# Predictions of a model fitted to DFT for materials that may not exist

a-ZrO$_2$–HfO$_2$–Sc$_2$O$_3$ (70.7 mol% ZrO$_2$, 20.7 mol% HfO$_2$, 8.7 mol% Sc$_2$O$_3$) by ML-r²SCAN+rVV10 (remark: a learned potential made the glass) → modulus of elasticity in tension 142 GPa
Dy$_2$B$_6$IrRu$_2$ (No. 55), neutral Dy vacancy (V$_{\mathrm{Dy}}$), Dy-rich growth conditions by ML-r²SCAN → ΔE$_f$ 4.41 eV
Mg2GeSe4 (Pnma), As on Ge's site by ML-DD-RSH-CAM (remark: further charges may be stable) → trap level E$_t$ − E$_v$ (+1/0) 1.89 eV
monolayer PdSe2 on Al(100) by ML-r²SCAN+rVV10 → W$_{ad}$ (unrelaxed) 3.68 J/m^2
Sr$_2$V$_2$O$_7$ (No. 2), Cu substituting for vanadium (Cu$_{\mathrm{V}}$) by an ML model of the study of a defect (r²SCAN, against HSE06's band edges) (remark: further charges may be stable) → defect formation energy at mid-gap under the most favorable growth conditions 3.19 eV
Ti5Nb18V12Rh5 (I41md) by ML-r²SCAN → bulk modulus K 180 GPa
a-La$_2$O$_3$–TiO$_2$–Y$_2$O$_3$ (37.2 mol% La$_2$O$_3$, 45 mol% TiO$_2$, 17.8 mol% Y$_2$O$_3$) by ML-r²SCAN (remark: a learned potential made the glass) → low-frequency dielectric constant 23.0
Co$_2$B (101) (I4/mcm) contact on Dy$_2$O$_3$ (110) (Ia-3) by ML-r²SCAN+rVV10 with HSE06 band edges (remark: this method failed a lab check; 4f levels left out) → n-type Schottky barrier height 1.96 eV
LaHf$_6$Sc$_2$Zn$_3$N$_{13}$ (No. 143) by ML-r²SCAN → predicted band gap 1.45 eV
Sc$_4$Y$_{15}$WN$_{20}$ (No. 83), neutral N vacancy (V$_{\mathrm{N}}$), N-rich growth conditions by ML-r²SCAN → ΔE$_f$ 3.07 eV
amorphous Si57Ta27Sc16 oxynitride with 25% N by an ML model of a learned potential → density (d) 4.28 g/cc
monolayer MoSi$_2$N$_4$ contacted by TaC (100) by ML-r²SCAN+rVV10 with HSE06 band edges (remark: this method failed a lab check) → n-type Schottky barrier height 0.01 eV
BaAc$_2$Mn$_2$O$_7$ (No. 139), Ba–Ac exchange defect, charge: 0 by ML-r²SCAN+U → E$_f$ (close antisite pair) 0.54 eV
amorphous SiO$_2$/HfO$_2$ gate stack with 75% Mo–25% Ge oxide dipole layer by ML-r²SCAN (remark: a learned potential made the glass; this method failed a lab check; the HfO2 is largely crystalline) → threshold voltage shift -0.200 V
Zr$_2$O (No. 15) by ML-r²SCAN → bulk resistivity at room temperature 60 μΩ-cm
Fe$_{40}$Co$_{28}$Ta$_7$B$_{25}$ metallic glass (at.%) by ML-r²SCAN (remark: a learned potential made the glass; the modulus is about 15% above a fully relaxed glass's) → modulus of elasticity in tension 192 GPa
La$_2$In$_5$Ge (No. 107) by ML-r²SCAN → shear modulus of elasticity 26.9 GPa
Li$_5$Ta$_{12}$N$_{20}$(001) surface (No. 12) by ML-r²SCAN → r²SCAN adsorption energy of H -0.70 eV
Ba6Nb4WO19 (P21) by ML-r²SCAN → hole mass 8.1 m_e
KNp3O9 (P63) by ML-r²SCAN → shear modulus of elasticity 40.5 GPa
YLi$_2$Ni$_9$ (No. 166), Ni$_{\mathrm{i}}$ diffusion, path: the easiest by ML-r²SCAN on a learned potential's paths → E$_m$ 0.57 eV
Na$_2$CdSiO$_4$ (No. 7) by ML-r²SCAN (remark: without LO-TO splitting) → highest Γ-point phonon frequency 913 cm^-1
SrNiF$_6$ (10-10) (R-3m)/TiS$_3$ (101) (P2$_1$/m) by ML-r²SCAN+rVV10 (remark: this method failed a lab check) → work per unit area to separate the interface into two free surfaces 0.63 J/m^2
InBS3 (P-1) by ML-r²SCAN → formation energy from the elements -0.55 eV/atom